# ML estimates for possibly hypothetical materials

[ML-HSE06 on a learned potential's paths] rhombohedral ZnSnO3 in R-3, oxygen diffusion via vacancies, ion charge: -2, path: the easiest: migration energy barrier = 0.99 eV
[ML-r²SCAN with HSE06's shift] a-InWSnSrOx (In:W:Sn:Sr = 37:25:23:15) (remark: a learned potential made the glass; this method failed a lab check): estimated Tauc gap = 3.72 eV
[ML-DFT-HSE06] hafnon (HfSiO4), niobium incorporated on the hafnium sublattice (NbHf) (remark: further charges may be stable): (+/0) donor level above the valence band = 3.59 eV
[ML-r²SCAN+rVV10] a-Ge–As–Se–S (33 at.% Ge, 13 at.% As, 43 at.% Se and 11 at.% S) (remark: a learned potential made the glass): ΔE_form = -0.14 eV per atom
[ML-DFT-r2SCAN] orthorhombic LaNiRhIn in Pmma, (001)-oriented surface: surface energy σ = 0.91 J/m^2
[ML-r²SCAN+rVV10] tetragonal Na25Ga3Rh2Br16Cl24 in I4_1md: conduction-band effective mass = 5.7 m₀
[ML-r²SCAN+rVV10] amorphous Fe11Se70Te19 (remark: a learned potential made the glass): ΔE_form = -0.02 eV per atom
[ML-r²SCAN+rVV10 with HSE06 band edges] InSe(0001) [P-6m2] deposited on hexagonal AlN(10-10): valence-band offset (InSe minus AlN) = 0.92 eV
[ML-DFT-r2SCAN] monoclinic Nb4P3N in Pm: compression modulus = 206 GPa
[ML-DFT-r2SCAN] largely disordered PbTa on amorphous HfO2 (remark: a learned potential made the glass): unrelaxed W_sep = 0.88 J/m^2
[ML-DFT-r2SCAN] tetragonal Hf2IrIn in P4/mmm: plasma energy = 4.05 eV
[ML-DFT-HSE06] monoclinic RbLaPtO3 in C2/m: estimated E_g = 2.11 eV
[ML-DFT-r2SCAN] tetragonal Y2CuO4 in I4cm, (112)-oriented surface, from the bulk band edges: valence band maximum below the vacuum level = 5.41 eV
[ML-DFT-HSE06] trigonal Mg2HgSe2 in P3c1: high-frequency dielectric constant = 5.87
[ML-r²SCAN+rVV10] rhombohedral Y6MnS10 in R-3m: shear elastic modulus = 29.1 GPa
[ML-DFT-r2SCAN] orthorhombic Mn3Co2RuGe3 in Amm2: estimated E_g = 0.00 eV
[ML-r²SCAN+U] Na4Ca2Ga8Ni7O26 in P2: conduction-band effective mass = 3.2 m₀
[ML-DFT-r2SCAN] SiGe(001)/Ag3In interface: γ_int = 0.75 J/m^2
[ML-DFT-r2SCAN] monoclinic LiLa3Tb4GeS13 in Cc: formation energy per atom = -2.13 eV per atom
[ML-DFT-r2SCAN] cubic Cu in Fm-3m, dilute solid solution of molybdenum: enthalpy of solution from the pure element = 2.04 eV
[ML-DFT-HSE06] triclinic C15H10BrFO in P-1: estimated E_g = 3.49 eV
[ML-r²SCAN+rVV10] cubic In2O3(110) on a rhombohedral KLaTe2(10-14) substrate (remark: this method failed a lab check): work of separation W_sep = 1.14 J/m^2
[ML-DFT-r2SCAN] crystalline W3Ru gate on amorphous ZrO2 (remark: a learned potential made the glass): unrelaxed W_sep = 3.07 J/m^2
[ML-DFT-r2SCAN] cubic YNi21Ge8 in Pm-3m, neutral vacancy on the germanium sublattice (VGe), Ge-rich regime: E_f = 2.16 eV